## La3WO7 [P212121]
ML-r2SCAN+U results
elastic constant (C13): 84 GPa

## Hf9Sc6Sb6C6S2N3 [C2/m]
ML-r²SCAN results
elastic constant (C13): 57 GPa

## Ba2Pt4AgGa3 [P-4m2]
ML-r²SCAN results
elastic constant (C13): 86 GPa

## La3Ag2Pd [Cmmm]
ML-r²SCAN results
elastic constant (C13): 52 GPa

## Pr2AgGe3 [Fmmm]
ML-r²SCAN results
elastic constant (C13): 47 GPa

## NbPdGa [P-6m2]
ML-r²SCAN results
elastic constant (C13): 109 GPa

## Li4HfTe4 [I-42m]
ML-r2SCAN+rVV10 results
elastic constant (C13): 14 GPa

## BaVNiP2 [I-4m2]
ML-r2SCAN+rVV10 results
elastic constant (C13): 49 GPa